Task: estimate the ML-r²SCAN+rVV10 with HSE06 band edges result for a film of Ca(111) on Y2SiO5(001).
Answer: electron barrier 1.7 eV

Q: What does ML-r²SCAN+rVV10 with HSE06 band edges give for a film of CuAu(101) on α-silicon nitride-type Si3N4(10−10)?
A: The electron barrier is 4.3 eV.

Q: What does ML-r²SCAN+rVV10 with HSE06 band edges give for a film of CuPd(110) on Sr-terminated SrHfO3(010)?
A: The electron barrier is 3.0 eV.

Task: estimate the ML-r²SCAN+rVV10 with HSE06 band edges result for Pt(001) on Li-ended LiAlO2(101) (γ-LiAlO2 structure).
Answer: electron barrier 3.3 eV

Task: estimate the ML-r²SCAN+rVV10 with HSE06 band edges result for a film of Mo(110) on LaGaO3(100).
Answer: electron barrier 1.5 eV

Q: What does ML-r²SCAN+rVV10 with HSE06 band edges give for a film of Sn(100) on Sr-terminated SrHfO3(010)?
A: The electron barrier is 2.2 eV.

Task: estimate the ML-r²SCAN+rVV10 with HSE06 band edges result for a film of Bi(0001) on LiTaO3(10−10).
Answer: electron barrier 1.6 eV

Task: estimate the ML-r²SCAN+rVV10 with HSE06 band edges result for a film of TiAl(101) on YAlO3(001).
Answer: electron barrier 2.8 eV

Q: What does ML-r²SCAN+rVV10 with HSE06 band edges give for a film of Ta(110) on PbWO4(101)?
A: The electron barrier is 1.3 eV.

Q: What does ML-r²SCAN+rVV10 with HSE06 band edges give for a film of Ni(111) on MgO(001)?
A: The electron barrier is 3.5 eV.

Task: estimate the ML-r²SCAN+rVV10 with HSE06 band edges result for a film of Pb(111) on YAlO3(010).
Answer: electron barrier 3.7 eV

Q: What does ML-r²SCAN+rVV10 with HSE06 band edges give for a film of TiAl(101) on SrO(001)?
A: The electron barrier is 1.0 eV.